These calculated values have been blurred a little, so none is exact

crystal, space group, system, theory, remark, result
baddeleyite-type hafnium oxide, -, Ca–Zr defect pair (Ca_Hf–Zr_Hf), approximate HSE, the host may rearrange around Ca_Hf–Zr_Hf(0), transition level below conduction band (0/-2) 4.52 eV
beta-gallium oxide, -, F–H defect pair (F_O–Hᵢ), approximate HSE, -, transition level above valence band (+2/0) 4.02 eV
zinc-blende boron nitride, "F4̄3m, #216", "interstitial Zn diffusion, charge state 0", approximate r²SCAN, At the highest saddle the closed shell isn't the lowest electronic state, migration barrier (in all three dimensions) 4.48 eV
IGZO, "P2/m, #10", "Li–Mg defect pair (Li_Zn–Mg_Zn), long-range-ordered alloy", approximate HSE, -, binding energy (positive if they attract) (Li_Zn(+1) + Mg_Zn(0) → Li_Zn–Mg_Zn(+1)) 0.05 eV
monoclinic zirconia, "P2₁/c, #14", "interstitial Be diffusion, charge state +2", approximate HSE, -, migration barrier (along [0 0 1]) 0.35 eV
HfZrO4, Pc, "N on O's site next to Ta on Hf's site, an ordered alloy", approximate HSE, the host may rearrange around N_O–Ta_Hf(+6); N_O–Ta_Hf(+6) may not be converged, transition level above valence band (+6/+4) 1.03 eV
bulk 2H-molybdenum disulfide, "P6₃/mmc, #194", "interstitial Zn diffusion, charge state +2", approximate r²SCAN, -, migration barrier (within the (0 0 1) plane) 0.48 eV
bixbyite scandium oxide, "Ia3̄, #206", "Hf–vacancy pair moving on the Sc sublattice, charge state -2", approximate r²SCAN, -, migration barrier (in all three dimensions) 2.76 eV
gallium nitride, -, Li–P defect pair (Li_Ga–P_N), approximate HSE, Li_Ga–P_N(+4) can rearrange into a lower defect; Li_Ga–P_N(+4) has rearranged away from the named sites; Li_Ga–P_N(+2) can rearrange into a lower defect; Li_Ga–P_N can rearrange into a lower defect, transition level above valence band (+4/+2) -0.26 eV
indium phosphide, -, N–Si defect pair (N_P–Si_In), approximate HSE, -, binding energy (positive if they attract) (N_P(0) + Si_In(+1) → N_P–Si_In(+1)) 0.06 eV
gallium arsenide, -, "interstitial F diffusion, charge state -1", approximate HSE, -, migration barrier (in all three dimensions) 0.76 eV
zircon-type hafnium silicate, "I4₁/amd, #141", "interstitial C diffusion, charge state -2", approximate r²SCAN, -, migration barrier (along [1 0 0]) 1.53 eV
4H-silicon carbide, "P6₃mc, #186", C–C defect pair (C_Si–C_Si), approximate HSE, -, binding energy (positive if they attract) (C_Si(0) + C_Si(0) + 2 h⁺ → C_Si–C_Si(+2)) 0.16 eV
silicon, -, Bi–P defect pair (Bi_Si–P_Si), approximate HSE, -, binding energy (positive if they attract) (Bi_Si(+1) + P_Si(+1) → Bi_Si–P_Si(+2)) -0.44 eV
bixbyite indium oxide, -, C–Ti defect pair (C_O–Ti_In), approximate HSE, C_O–Ti_In(+7) has rearranged away from the named sites; the host may rearrange around C_O–Ti_In(+7); C_O–Ti_In(+7) may not be converged; C_O(+6) may not be converged, binding energy (positive if they attract) (C_O(+6) + Ti_In(+1) → C_O–Ti_In(+7)) -0.99 eV
wurtzite beryllium oxide, "P6₃mc, #186", "interstitial Si diffusion, charge state 0", approximate HSE, The test that the top is a first-order saddle didn't settle, migration barrier (within the (0 0 1) plane) 0.7 eV
alpha-Al2O3, R-3c, C on Al's site next to Ga on Al's site, approximate HSE, C_Al–Ga_Al(-1) has rearranged away from the named sites; C_Al–Ga_Al(-4) has rearranged away from the named sites; the host may rearrange around C_Al–Ga_Al(-4); C_Al–Ga_Al(-4) may not be converged, transition level below conduction band (-1/-4) 1.79 eV
La2O3, P-3m1, "Li migration by the interstitial mechanism, hexagonal, charge +1", approximate r²SCAN, "The lowest form's or the saddle's largest moves, in the smaller cell and then in HSE06, add up to over 0.8 Å, so HSE06's value is less sure", migration barrier (within the (0 0 1) plane) 0.36 eV
wurtzite AlN, P63mc, Hf on Al's site next to Si on Al's site, approximate HSE, -, binding energy (positive if they attract) (Hf_Al(+1) + Si_Al(+1) → Hf_Al–Si_Al(+2)) -0.49 eV
2H-tungsten diselenide, -, Mo–P defect pair (Mo_W–P_Se), approximate HSE, -, binding energy (positive if they attract) (Mo_W(0) + P_Se(-1) → Mo_W–P_Se(-1)) -0.13 eV
α-quartz silica, "P3₂21, #154", "interstitial C diffusion, charge state 0", approximate r²SCAN, "The r2SCAN search in 72 sites also met a path whose top is at only about 2.5 eV; The lowest form's or the saddle's largest moves, in the smaller cell and then in HSE06, add up to over 0.8 Å, so HSE06's value is less sure", migration barrier (in all three dimensions) 3.1 eV
magnesium oxide, -, Al–vacancy defect pair (Al_Mg–V_Mg), approximate HSE, -, binding energy (positive if they attract) (Al_Mg(+1) + v_Mg(-2) → Al_Mg–v_Mg(-1)) 1.18 eV
zircon (ZrSiO₄), -, vacancy–vacancy defect pair (V_O–V_O), approximate HSE, -, binding energy (positive if they attract) (v_O(0) + v_O(+1) → v_O–v_O(+1)) 1.26 eV
anatase (titanium dioxide), -, H–H defect pair (Hᵢ–Hᵢ), approximate HSE, -, binding energy (positive if they attract) (between neutral defects) 0.09 eV